HfLiAg2Se4 in #111; ML-r2SCAN+rVV10; modulus of elasticity in shear 6.2 GPa
ReU2Ge10 in #123; ML-DFT-r2SCAN; modulus of elasticity in shear 67 GPa
Al4Rh4Er3 in #71; ML-DFT-r2SCAN; modulus of elasticity in shear 37.0 GPa
Mo3CaN6 in #125; ML-DFT-r2SCAN; modulus of elasticity in shear 61 GPa
K4YNp3O12 in Im-3m; ML-DFT-r2SCAN; modulus of elasticity in shear 65 GPa
In3CuLa2 in #25; ML-DFT-r2SCAN; modulus of elasticity in shear 33.2 GPa
Ca3Ni8Au in R-3m; ML-DFT-PBEsol; modulus of elasticity in shear 53 GPa
Sn2Ag3La2 in #12; ML-DFT-r2SCAN; modulus of elasticity in shear 28.5 GPa